Task: estimate the ML-r2SCAN+rVV10 with HSE06 band edges result for a cubic CaSe(100)/cubic PbS(100) junction.
Answer: conduction band offset ΔE_c (positive if lower in PbS) 1.54 eV

Task: estimate the ML-r2SCAN+rVV10 with HSE06 band edges result for Pnma Sr3GeO(010) on P212121 Ag2GeO3(001).
Answer: conduction band offset ΔE_c (positive if lower in Ag2GeO3) 0.89 eV

Q: What does ML-r2SCAN+rVV10 with HSE06 band edges give for a M-fergusonite PrNbO4(22-1)/tetragonal Y2Ge2O7(100) junction (remark: 4f levels left out)?
A: The conduction band offset ΔE_c (positive if lower in Y2Ge2O7) is 0.25 eV.

Task: estimate the ML-r2SCAN+rVV10 with HSE06 band edges result for a cubic Rb2S(110)/chalcopyrite-type CuPN2(101) junction.
Answer: conduction band offset ΔE_c (positive if lower in CuPN2) -0.37 eV

Task: estimate the ML-r2SCAN+rVV10 with HSE06 band edges result for a cubic BP(110)/cubic CuI(110) junction, lattice match 2.
Answer: conduction band offset ΔE_c (positive if lower in CuI) -0.50 eV

Task: estimate the ML-r2SCAN+rVV10 with HSE06 band edges result for a tetragonal WO3(001)/monoclinic HgCdO2(11-1) junction.
Answer: conduction band offset ΔE_c (positive if lower in HgCdO2) -1.84 eV

Q: What does ML-r2SCAN+rVV10 with HSE06 band edges give for a cubic LaN(100)/trigonal SiO2(10-11) junction, lattice match 2?
A: The conduction band offset ΔE_c (positive if lower in SiO2) is -3.02 eV.

Task: estimate the ML-r2SCAN+rVV10 with HSE06 band edges result for a tetragonal La2O2Te(101)/hexagonal MoSe2(0001) junction.
Answer: conduction band offset ΔE_c (positive if lower in MoSe2) 2.10 eV

Task: estimate the ML-r2SCAN+rVV10 with HSE06 band edges result for a rhombohedral Bi2Te2Se(0001)/rhombohedral RbLuO2(0001) junction.
Answer: conduction band offset ΔE_c (positive if lower in RbLuO2) -5.07 eV

Q: What does ML-r2SCAN+rVV10 with HSE06 band edges give for Fm-3m MgSe(100) on Fd-3m ZnAl2O4(100)?
A: The conduction band offset ΔE_c (positive if lower in ZnAl2O4) is -1.01 eV.

Q: What does ML-r2SCAN+rVV10 with HSE06 band edges give for a hexagonal ScAl3C3(10-14)/matlockite-type PbBrF(001) junction?
A: The conduction band offset ΔE_c (positive if lower in PbBrF) is 0.33 eV.

Q: What does ML-r2SCAN+rVV10 with HSE06 band edges give for an antifluorite K2S(110)/tetragonal BaMoO4(101) junction?
A: The conduction band offset ΔE_c (positive if lower in BaMoO4) is 0.58 eV.

Task: estimate the ML-r2SCAN+rVV10 with HSE06 band edges result for a cubic ZnGa2O4(111)/monoclinic Nb2O5(100) junction.
Answer: conduction band offset ΔE_c (positive if lower in Nb2O5) 0.99 eV

Q: What does ML-r2SCAN+rVV10 with HSE06 band edges give for a tetragonal Ba2TiSi2O8(100)/α-CaF2(110) junction, lattice match 2?
A: The conduction band offset ΔE_c (positive if lower in CaF2) is -2.01 eV.

Task: estimate the ML-r2SCAN+rVV10 with HSE06 band edges result for an orthorhombic ScAlN2(010) [wurtzite (10-10)]/tetragonal InPS4(100) junction.
Answer: conduction band offset ΔE_c (positive if lower in InPS4) 1.12 eV

Q: What does ML-r2SCAN+rVV10 with HSE06 band edges give for a trigonal MgI2(0001)/tetragonal PbTiO3(100) junction, lattice match 2?
A: The conduction band offset ΔE_c (positive if lower in PbTiO3) is 0.57 eV.

Task: estimate the ML-r2SCAN+rVV10 with HSE06 band edges result for an orthorhombic YAlO3(100)/tetragonal CuInSe2(101) junction.
Answer: conduction band offset ΔE_c (positive if lower in CuInSe2) 3.59 eV

Q: What does ML-r2SCAN+rVV10 with HSE06 band edges give for an orthorhombic SrSnO3(001)/cubic SrF2(110) junction?
A: The conduction band offset ΔE_c (positive if lower in SrF2) is -2.68 eV.

Q: What does ML-r2SCAN+rVV10 with HSE06 band edges give for a chalcopyrite AgInTe2(001)/cubic Ge(110) junction, lattice match 2?
A: The conduction band offset ΔE_c (positive if lower in Ge) is -0.31 eV.

Task: estimate the ML-r2SCAN+rVV10 with HSE06 band edges result for a rhombohedral Y6WO12(11-20)/hexagonal MoS2(0001) junction, lattice match 2.
Answer: conduction band offset ΔE_c (positive if lower in MoS2) 3.17 eV

Q: What does ML-r2SCAN+rVV10 with HSE06 band edges give for a hexagonal LiO(11-20)/rhombohedral ZnSnF6(11-20) junction?
A: The conduction band offset ΔE_c (positive if lower in ZnSnF6) is 2.08 eV.

Task: estimate the ML-r2SCAN+rVV10 with HSE06 band edges result for an orthorhombic perovskite LaCrO3(100)/rhombohedral MoS2(0001) junction.
Answer: conduction band offset ΔE_c (positive if lower in MoS2) 2.25 eV

Task: estimate the ML-r2SCAN+rVV10 with HSE06 band edges result for a rhombohedral CaPdF6(01-12)/tetragonal AlInP2(100) [zincblende (110)] junction.
Answer: conduction band offset ΔE_c (positive if lower in AlInP2) -1.00 eV

Q: What does ML-r2SCAN+rVV10 with HSE06 band edges give for a cubic SrF2(110)/trigonal SnS2(0001) junction?
A: The conduction band offset ΔE_c (positive if lower in SnS2) is 5.37 eV.